| crystal | functional | n-type SBH [eV] |
|---|---|---|
| Re (0001)/olivine-structured Mg2SiO4 (100) interface | ML-r2SCAN+rVV10 with HSE06 band edges | 3.25 |
| Ba (110)/A-type sesquioxide-structured La2O3 (0001) interface | ML-r2SCAN+rVV10 with HSE06 band edges | 0.67 |
| Ta (110)/orthorhombic perovskite-structured CaSnO3 (001) interface | ML-r2SCAN+rVV10 with HSE06 band edges | 0.15 |
| CuAu (101)/rutile-structured ZnF2 (110) interface | ML-r2SCAN+rVV10 with HSE06 band edges | 1.47 |
| Co(0001) on Ga2O3(100) (β-gallia structure) | ML-r2SCAN+rVV10 with HSE06 band edges | 0.54 |
| Mo(110) on CaO(001) (rock salt structure) | ML-r2SCAN+rVV10 with HSE06 band edges | 2.03 |
| Fe (110)/Zr-terminated orthorhombic perovskite-structured SrZrO3 (101) interface | ML-r2SCAN+rVV10 with HSE06 band edges | 1.85 |
| Mo (110)/monazite-structured LaPO4 (001) interface | ML-r2SCAN+rVV10 with HSE06 band edges | 2.83 |
| TiN (001)/baryte-structured BaSO4 (001) interface | ML-r2SCAN+rVV10 with HSE06 band edges | 2.44 |
| Pt (111)/spinel-structured MgAl2O4 (001) interface | ML-r2SCAN+rVV10 with HSE06 band edges | 4.16 |
| Zn (0001)/wurtzite-structured GaN (11−20) interface | ML-r2SCAN+rVV10 with HSE06 band edges | 1.09 |
| Rh(111) on YTaO4(−111) (M′-fergusonite structure) | ML-r2SCAN+rVV10 with HSE06 band edges | 2.27 |